Surrogate-model predictions.

crystal; symmetry; method; estimated band gap Eg [eV]
Ag2AlTeSe4; P1; ML-HSE06 hybrid DFT; 0.00
Cs2Li7Ca14HfAg7Br48; P21; ML-HSE06 hybrid DFT; 4.08
ZrSi5SnO14; Cmcm; ML-G0W0 with spin-orbit coupling; 7.29
BaBAsS4; Pnma; ML-DD-r2SCANH with spin-orbit coupling; 3.83
MgGa10O16; R3m; ML-HSE06 hybrid DFT; 4.16
Rb2UF8; Imm2; ML-HSE06 hybrid DFT; 4.53
ordered SnTe0.25S0.75; P-1; ML-GW (G₀W₀@r2SCAN); 1.26
CaZn2Si2O7; Cmcm; ML-HSE06 hybrid DFT; 5.21
Hf8Mo15O60(SeO4); Cm; ML-HSE06 hybrid DFT; 4.57
MnPt8Cu2; C2/m; ML-HSE06 hybrid DFT; 0.00
C10H10CoF6O5; P-1; ML-HSE06 hybrid DFT; 4.21
MgAgAs; I-42m; ML-HSE06 hybrid DFT; 0.17